Estimates, from a fitted model

Columns: ML-estimated refractive index; ML-estimated compression modulus [GPa]
Ca2ScF7 1.46 76
Zn0.986Te0.755As0.2435P0.0155 2.95 54
Bi3AuO6 2.55 90
Li2NiH4(CrO5)2 1.89 47
K3Zr3Te10 3.42 26
LiNiBr3 1.95 21
AsCl6Cs [R-3] 1.81 10
CdIn2Ge3Se10 2.81 32
Rb2CaC2O6 [R-3m] 1.59 45
Sr(HS)2 1.84 21
KAg(CO)2 1.80 30
NaAg(GeN)2 2.57 67
ScAgTe2 3.77 47
Y2Ru4O11 2.34 190
In3Bi5Se12 4.37 41
TmZn2Co3O8 2.37 200
CrSb2NCl14 1.91 10
LiMnRhF8 1.74 33
Rb2Mn2Se3O12 1.69 36
AgFeF4 1.67 61
RbBrOF4 1.48 13
SbHO3 1.86 90
Cs2Sr2S3O12 1.56 31
Mg2.92Fe0.08As2O8 1.66 100